Within ML-r²SCAN, Li45As7N3Cl15 in P-1 is found to have an electron effective mass including polaronic renormalisation of 0.6 m_e.

Within ML-r²SCAN+rVV10 with HSE06 band edges, the AlF3 (01-12)/TiP2S6 (110) interface is found to have a barrier height for electrons going from TiP2S6 to AlF3 of 3.2 eV.

Cd1 Cu2 Sb3 Si1 Te1 in Cm, no. 8 was studied in ML-r²SCAN, where its n equals 4.0.

Co1 Ir1 Mn6 in P-6m2, no. 187 was studied in ML-r²SCAN, where its color coordinate L* equals 80.